Surrogate-model predictions

## cubic BN, Al on B's site next to Hf on B's site
ML-predicted HSE06 results
remark: shallow levels aren't counted
ε(0/-1) − E_V: 5.06 eV

## hexagonal GeO2, nearest-neighbor pair of Mg on the Ge site and F on the O site
ML-predicted HSE06 results
remark: shallow levels aren't counted
transition level above valence band (+2/+1): 0.28 eV

## bixbyite In2O3, Mn_In-N_i pair
ML-predicted HSE06 results
remark: shallow levels aren't counted
thermodynamic charge transition level (0/-1) from the valence band: 2.36 eV

## rutile SnO2, C_O-Ga_Sn complex
ML-HSE06 results
remark: shallow levels aren't counted
E(+5/+3) − E_VBM: 1.56 eV

## alpha-GaN, S_N-V_Ga pair
surrogate HSE06 results
remark: shallow levels aren't counted
transition level above valence band (+1/0): 1.01 eV

## zinc-blende AlAs, one Hf atom in place of a host Al atom immediately neighbouring one Mo atom in place of a host Al atom
estimated HSE06 results
remark: shallow levels aren't counted
thermodynamic +2/+1 level above the valence band: 0.84 eV

## rutile TiO2, Be on Ti's site next to Zr on Ti's site
ML-estimated HSE06 results
remark: shallow levels aren't counted
transition level above valence band (0/-2): 0.69 eV

## diamond cubic Si [Fd-3m], C at a Si site paired with an extra, interstitial Si atom
ML-predicted HSE06 results
remark: shallow levels aren't counted
energy of the 0/-1 transition above the valence band top: 1.02 eV

## 2H-MoS2 [P63/mmc], S occupying one Mo site as a nearest neighbour of interstitial K
ML-estimated HSE06 results
remark: shallow levels aren't counted
(0/-1) level measured from the valence band maximum: 0.85 eV

## wurtzite beryllium oxide [P63mc], O-site F next to the vanadium interstitial
ML-estimated DFT-HSE06 results
remark: shallow levels aren't counted
(+3/+4) level relative to the valence band maximum: 1.79 eV

## monoclinic HfO2, Ba_Hf-Na_Hf pair
estimated HSE06 results
remark: shallow levels aren't counted
-3/-5 level, VBM-referenced: 2.68 eV

## sinoite (Si2N2O), B_Si substitutional defect and Y occupying one Si site side by side
surrogate HSE06 results
remark: shallow levels aren't counted
thermodynamic charge transition level (-1/-2) from the valence band: 2.66 eV

## beta-Ga2O3, calcium in place of one gallium atom beside substitutional arsenic on the oxygen sublattice
ML-estimated HSE06 results
remark: shallow levels aren't counted
-1/-2 level, VBM-referenced: 3.26 eV

## zinc-blende CdTe, silver on the cadmium site paired with a chromium interstitial
ML-predicted HSE06 results
remark: shallow levels aren't counted
+1/0 thermodynamic level (from VBM): 0.66 eV

## monoclinic ZrO2, Te-on-O substitution next to substitutional Ca on the Zr site
ML-HSE06 results
remark: shallow levels aren't counted
ε(0/-2) − E_V: 2.47 eV

## zinc-blende GaP, vacant P site beside substitutional C on the P sublattice
estimated HSE06 results
remark: shallow levels aren't counted
thermodynamic charge transition level (+2/0) from the valence band: 0.45 eV

## ceria (CeO2) [Fm-3m], N_O-Se_O complex
ML-estimated HSE06 results
remark: shallow levels aren't counted
(+7/+5) level measured from the valence band maximum: 0.86 eV

## 4H-SiC, first-neighbour pair formed by one H atom in an interstitial position and Cr at an interstitial site
estimated HSE06 results
remark: shallow levels aren't counted
thermodynamic +3/+2 level above the valence band: 0.3 eV

## α-quartz SiO2, substitutional aluminum on the silicon sublattice next to an iron atom at an interstitial site
estimated HSE06 results
remark: shallow levels aren't counted
transition level above valence band (+1/0): 2.97 eV

## wurtzite ZnO, 1NN complex of a single Be interstitial with the As-on-Zn substitution
ML-HSE06 results
remark: shallow levels aren't counted
energy of the +5/+4 transition above the valence band top: 0.58 eV

## hexagonal La2O3, one Mn atom in an interstitial position immediately neighbouring a single Mo atom replacing La
ML-estimated HSE06 results
remark: shallow levels aren't counted
ε(-1/-2) referenced to the valence band edge: 4.42 eV

## α-Al2O3 [R-3c], Re_Al-Na_i complex
surrogate HSE06 results
remark: shallow levels aren't counted
transition level above valence band (+3/+2): 2.52 eV

## cubic Y2O3 [Ia-3], C on Y's site next to interstitial Na
ML-HSE06 results
remark: shallow levels aren't counted
ε(+3/+2) above the valence band maximum: 0.44 eV

## InGaZnO4 [P2/m], complex of As substituting for Zn and an extra, interstitial N atom, an ordered alloy
estimated HSE06 results
remark: shallow levels aren't counted
+4/+2 thermodynamic level (from VBM): 0.53 eV

## 2H-WS2 [P63/mmc], F on S's site next to Te on S's site
ML-predicted HSE06 results
remark: shallow levels aren't counted
ε(0/-1) referenced to the valence band edge: 1.2 eV

## HfZrO4 [Pc], Sb_Hf-Sb_Zr pair, an ordered alloy
ML-predicted HSE06 results
remark: shallow levels aren't counted
energy of the 0/-2 transition above the valence band top: 4.04 eV

## w-AlN, La on the Al site paired with a Ta_Al substitution
ML-predicted HSE06 results
remark: shallow levels aren't counted
transition level above valence band (+2/+1): 3.54 eV

## zinc-blende GaAs, Te on As's site next to interstitial N
ML-predicted HSE06 results
remark: shallow levels aren't counted
thermodynamic +1/0 level above the valence band: 0.18 eV

## zinc-blende SiGe [F-43m], complex of Bi at a Ge site and a vacancy on the Ge site, an ordered alloy
ML-estimated HSE06 results
remark: shallow levels aren't counted
+1/0 ionization level above the VBM: 0.21 eV

## germanium, S atom occupying a Ge site paired with a C_i interstitial
surrogate HSE06 results
remark: shallow levels aren't counted
E(+1/0) − E_VBM: 0.01 eV

## β-Si3N4 [P63/m], nearest-neighbor pair of cadmium at a silicon site and an Al_Si substitution
ML-predicted HSE06 results
remark: shallow levels aren't counted
0/-1 thermodynamic level (from VBM): 0.7 eV

## sphalerite ZnTe, Ti at a site normally held by Zn in the first coordination shell of a single Zn vacancy
ML-predicted HSE06 results
remark: shallow levels aren't counted
E(-1/-2) − E_VBM: 1.46 eV